A fitted model's guesses for real and hypothetical materials (not calculations)

When an intermetallic Y5Zr(120) slab (space group Amm2) is calculated with ML-r²SCAN, the r²SCAN adsorption energy of OH is -3.0 eV. When the (001) surface of TbMg6CuSi10Pt12 (space group P-1) is calculated with ML-RPBE, the DFT (RPBE) adsorption energy for C* is 3.3 eV. When a C2ZnN(010) slab (space group Cmcm) is calculated with ML-RPBE, the DFT (RPBE) adsorption energy for N* is 1.8 eV. When a (110)-oriented surface of YAlO3 (yttrium aluminum oxide) (space group Pnma) is calculated with ML-RPBE, the CO adsorption energy (RPBE) is -0.4 eV. When the (121) surface of Li3AgO2 (space group Ibam) is calculated with ML-RPBE, the DFT (RPBE) adsorption energy for N* is 2.2 eV. We ran ML-RPBE on a (0001)-oriented surface of Ho2CuGe3 (holmium copper germanide) (space group P3m1) and found that its DFT (RPBE) adsorption energy for N* is -0.6 eV. When an intermetallic V2Ni2In(100) slab (space group P4_2/mnm) is calculated with ML-RPBE, the DFT (RPBE) adsorption energy for C* is 1.3 eV. When an intermetallic ZrNi4Be(10-11) slab (space group R3m) is calculated with ML-RPBE, the DFT (RPBE) adsorption energy for H* is -0.7 eV. When a (100)-oriented surface of LaMn2Al2C (lanthanum manganese aluminum carbide) (space group P4/mmm) is calculated with an ML model of the study of adsorption in HSE06 (starting from r2SCAN's structures), the HSE06 adsorption energy of OH is -1.7 eV. We ran an ML model of the study of adsorption in HSE06 (starting from r2SCAN's structures) on an intermetallic NdPt3Ga2(20-21) slab (space group P6/mmm) and found that its adsorption energy E_ads of N at the HSE06 level is 0.1 eV. When an intermetallic Pd5Cu2Au(101) slab (space group I4/mmm) is calculated with an ML model of the study of adsorption in HSE06+D4 (starting from r2SCAN's structures), the E_ads of CO (HSE06+D4) is -2.2 eV. We ran an ML model of the study of adsorption in HSE06+D4 (starting from r2SCAN+rVV10's structures) on a (102)-oriented surface of RbBaTaS4 (rubidium barium tantalum sulfide) (space group Pnma) and found that its HSE06-D4 E_ad of O is 1.5 eV. When an intermetallic Ti3In7(001) slab (space group C2/m) is calculated with an ML model of the study of adsorption in HSE06 (starting from r2SCAN's structures), the adsorption energy E_ads of N at the HSE06 level is -0.8 eV. We ran ML-RPBE on a (0001)-oriented surface of ZnTe2 (zinc telluride) (space group P-3m1) and found that its DFT (RPBE) adsorption energy for H* is 0.5 eV. We ran ML-r²SCAN on an intermetallic Pd2Ru(201) slab (space group C2/m) and found that its fluorine adsorption energy calculated with the r²SCAN functional is -0.2 eV. We ran ML-RPBE on a (11-21)-oriented surface of MoFeP (molybdenum iron phosphide) (space group P-62m) and found that its DFT (RPBE) adsorption energy for N* is -1.1 eV.